Rough figures, taken from calculations and perturbed at random.

In this work, the free energy change per solute atom on segregation from the bulk to grain boundaries for Rh dissolved in Ni at 850 K at the approximate r2SCAN level is about -0.41 eV.
For nitrogen-vacancy-assisted migration of nitrogen-site oxygen in rock-salt zirconium(III) nitride, the approximate r2SCAN max. ETS over solute jumps is 1.73 eV.
With exchange and correlation described by approximate r2SCAN, the upper bound to the energy barrier for migration in three dimensions for Ge migration by the interstitial mechanism in Al2O3 (C2/m, θ-phase, charge +4) (remark: In r2SCAN a form with the displaced host atom further from the guest, or the host further rearranged, lies up to 0.2 eV below the lowest compact form) is about 2.7 eV.
Here the (-2/-3) triple acceptor level above the valence band for a complex of the molybdenum vacancy and a titanium substitutional on molybdenum (VMo–TiMo) in 2H-moly disulfide (P6₃/mmc) (remark: Ti_Mo–v_Mo(-3) may not be converged) is given by approximate HSE06 as 1.3 eV.
Approximate r2SCAN predicts the (0/-1) acceptor level above the valence band for a complex of a substitutional zinc impurity and a substitutional arsenic impurity (ZnSi–AsSi) in diamond cubic elemental silicon to be -0.04 eV.
We consider the Σ11(332) Cu GB co-doped with S at the small-volume substitutional site and O at interstitial position 2, for which the approximate r2SCAN (Ansatz, relaxing) ΔE_seg per defect is about -0.65 eV.
For the (0/-1) acceptor level above the valence band for a complex of the aluminum vacancy and a scandium substitutional on aluminum (VAl–ScAl) in wurtzite aluminium nitride (remark: Sc_Al–v_Al can rearrange into a lower defect), the approximate r2SCAN value is about 1.12 eV.
Approximate HSE06 puts the binding energy (neutral defects, positive means attraction) for a complex of a tellurium substitutional on antimony and a gallium antisite on the antimony site (TeSb–GaSb) in cubic gallium(III) antimonide (remark: Ga_Sb(0) may not be converged) at about 0.56 eV.
